## rhombohedral Rb$_4$SrF$_6$ (R$\bar{3}$c, #167)
ML-DFT (r2SCAN) results
hole mass: 21.3 m_e

## monoclinic YCo$_2$GaSe$_6$ (C2/c, #15)
ML-r2SCAN+rVV10 results
hole mass: 1.13 m_e

## LaTeCl (P4/nmm)
ML-r2SCAN+rVV10 results
hole mass: 0.64 m_e

## cubic KF$_3$ (Im$\bar{3}$, #204)
ML-DFT (r2SCAN) results
hole mass: 10.6 m_e